Estimates, from a fitted model

Columns: ML-estimated formation energy [eV/atom]; ML-estimated average volume per atom [Å³/atom]; ML-estimated melting point [K]; ML-estimated Debye temperature [K]
Zn3Cu7 | -0.08 12.45 1100 347
BaCaCS3 | -1.6 24.4 1300 264
TiCo2Sb | -0.46 13.97 1700 364
erbium oxide fluoride | -4.2 12.77 2400 402
TiGe3 | -0.34 16.41 1200 421
RuAl1.49Ni0.51 | -0.72 13.01 2000 517
phosphorus trihydride | 0.02 13.85 210 235
Li3WN3 | -0.76 11.48 1200 419
Y10BiAu3O21 | -3.0 13.81 2000 392
CrFeO2 | -1.8 10.58 2100 486
FeB6 | -0.19 7.15 1900 1107
TlSn2Cl5 (I4/mcm) | -1.1 28.3 540 153
PNS | -0.31 17.77 900 368
CrIO | -1.5 20.4 1400 240
Ge0.4Sn0.6 | 0.02 29.3 660 251
Cr0.75Ga1.25O3 | -2.3 10.03 2100 622
indium trichloride | -1.4 26.5 680 166
cerium(IV) germanate | -2.8 12.67 1800 438
IrNF7 | -1.2 14.50 320 170
RuBi | 0.17 20.7 1300 200
sodium bromite | -0.76 16.29 580 236
zinc fluorotitanate (R-3m) | -3.2 12.92 870 371
DyGaAs2 | -0.9 21.9 1500 271
GdGa3 | -0.58 19.51 1400 256
rubidium dibromoiodate | -1.1 37.8 520 108
SrCe0.99Y0.01O2.975 | -3.5 15.72 2200 404
Na2H2SeO5 | -1.4 12.36 660 336
KTaN2 | -1.0 17.64 1600 287
TmCu6Se3S3 | -0.59 17.82 1200 235
Cs2ReBr6 | -1.3 34.3 910 114
Rb2MnAsCl6 | -1.6 27.9 730 194
BO4B3 (Pmna) | -2.1 11.41 1000 608